Crystal & Space group & Case & Theory & Remark & Result \\
\hline
PdTe2 on diamond(001) & - & - & ML-r²SCAN with HSE06 band edges & this method failed a lab check & barrier height Φ$_{Bp}$ 1.17 eV \\
silver tungstate (Ag$_2$WO$_4$) & Cm, monoclinic & - & ML-r²SCAN shifted to the HSE06 gap & - & Abbe number 20.3 \\
MgNi$_5$As$_4$ & I4$_1$md, tetragonal & - & ML-r²SCAN+rVV10 & - & total density of states (TDOS) at E$_F$ 0.524 per eV per atom \\
ZrPd$_4$Al$_3$ & R$\bar{3}$m, rhombohedral & - & ML-r2SCAN & - & transverse elastic wave velocity v$_t$ 2.27 km s⁻¹ \\
Cs2ZnB4N4H20 & Pmmn & - & ML-HSE06 & - & index of refraction 1.567 \\
CsSmSe$_2$ & R$\bar{3}$m, rhombohedral & - & ML-r²SCAN+rVV10 & - & stiffness coefficient c$_{11}$ 70 GPa \\
Ag$_2$NiSnCl$_8$ & P2/m, monoclinic & - & ML-r²SCAN+U & - & calculated density 3.84 g/cm^3 \\
KLiY2Mo4O16 & C2/c & - & ML-r2SCAN & - & estimated V(dE_g/dV) 1.56 eV \\
YAl10Si2Ir2Rh2 & Imma & - & ML-r2SCAN & - & spectral extent of optical hyperbolicity 0.000 eV \\
Fm$\bar{3}$m YN(100) on R$\bar{3}$c Al$_2$O$_3$(01$\bar{1}$2), lattice match 3 & - & - & ML-r²SCAN+rVV10 & - & interface dipole Δ -1.42 eV \\
W$_5$Ga$_2$C$_3$ & R$\bar{3}$m, rhombohedral & neutral carbon vacancy defect (v$_{\mathrm{C}}$) & ML-r2SCAN & - & net magnetic moment of the vacancy supercell relative to the pristine supercell 0.000 μB \\
Ti$_2$CrIn & P4/mmm, tetragonal & - & ML-r2SCAN & - & reflectance at a wavelength of 550 nm 54.4 % \\